# Values estimated by a neural network (not first-principles results)

With ML-r²SCAN shifted to the HSE06 gap, we obtain for BaTeO2(SO4) [P1, No. 1] a constringence of 35.9.